Crystal; Space group; Method; Splitting between the lowest and second-lowest conduction bands [eV]
K2ThAs2; #164; ML-DFT (r2SCAN); 0.61
Mg3ZnAl4O10; Pca21; ML-DFT (r2SCAN); 0.81
Y3VO7; #20; ML-DFT (r2SCAN); 0.16
Rb2NaLuF6; #225; ML-DFT (r2SCAN); 2.20
K2PbSeO6; #146; ML-DFT (r2SCAN); 3.30
SrZnSe2; Pnma; ML-DFT (r2SCAN); 0.16
SrAlAg6F11; #148; ML-DFT (r2SCAN); 3.12
BaPrBiO4; Imma; ML-DFT (r2SCAN); 0.50
C11H7SbFN3O; #2; ML-r2SCAN+rVV10; 0.13
Mg3SiO5; Cm; ML-DFT (r2SCAN); 2.10
InIF2; #2; ML-r2SCAN+rVV10; 1.67
RbErS2; #166; ML-r2SCAN+rVV10; 2.41
C12H12Br2CdN2; #15; ML-r2SCAN+rVV10; 0.01
K3SnS3; #15; ML-r2SCAN+rVV10; 0.26
C22H34Cu2I2O4S4; C2/m; ML-DFT (r2SCAN); 0.27
C10H20Br2GeN4; #13; ML-r2SCAN+rVV10; 0.02
NbBiS2F22; #1; ML-r2SCAN+rVV10; 0.09
LiHg2GaF8; Cm; ML-DFT (r2SCAN); 3.33
Ca3PbSn4O12; #6; ML-DFT (r2SCAN); 1.75
zinc orthoperiodate; #146; ML-DFT (r2SCAN); 2.87
RbIn3S5; #12; ML-DFT (r2SCAN); 0.58
Ge5Si2Te2; #64; ML-r2SCAN+rVV10; 0.01
Tl3YBi2Se6; #12; ML-r2SCAN+rVV10; 0.68
K2Sr6O7; #136; ML-DFT (r2SCAN); 0.33
Nd3TaO7; Pnma; ML-DFT (r2SCAN); 0.03
Li4MgSi2S7; Cc; ML-DFT (r2SCAN); 0.10
C2H4N4S; #14; ML-r2SCAN+rVV10; 0.00
Rb2NiPt2S4; #69; ML-r2SCAN+rVV10; 0.41
BaCa13La2In6O26; #8; ML-DFT (r2SCAN); 0.85
CsPaOBr4; P1; ML-r2SCAN+rVV10; 0.09
Rb3Ag2Br2F3; #190; ML-r2SCAN+rVV10; 1.48
C13H12F3NbN2; P-1; ML-r2SCAN+rVV10; 0.05